Estimates, from a fitted model

For each compound: ML-estimated lattice parameter [Å]; ML-estimated shear modulus [GPa]; ML-estimated bulk modulus B [GPa]; ML-estimated atomic volume [Å³ per atom]
MgN3O6Tl (R3) 7.69 17 34.8 13.24
SmCs2O2 (P-3m1) 4.253 13 30.0 26.8
DyTa2Cu3O9 (P6_3/mmc) 6.062 59 123 12.07
SmCaO2 (R-3m) 3.865 73 111 14.79
Ba2Sb (I4/mmm) 5.090 16 27.9 41.9
LaFe0.2Mn0.8O3 (R-3c) 5.517 66 138 12.03
Ca7In13Ni4 (P4/m) 9.16 30 56 23.4
CrGePd (P-62m) 6.122 37 119 14.83
Nd0.85Fe3.4Mg0.6Sb12 (Im-3) 9.38 52 88 22.8
ZnSc2S0.44Se3.56 (Fd-3m) 10.92 29 71 23.1
Nb2AlMn3 (P63/mmc) 4.912 90 171 14.14
CeSiRh3 (Pm-3m) 4.432 54 152 16.17
RbSr9MnP7O28 (R3c) 10.98 39 85 14.09
KEr6CI12 (R-3) 12.23 10 20.7 36.5
CsTaF6 (R-3) 7.97 6.9 12.0 18.00
Lu2AsSe2 (I4/mmm) 4.208 33 66 24.2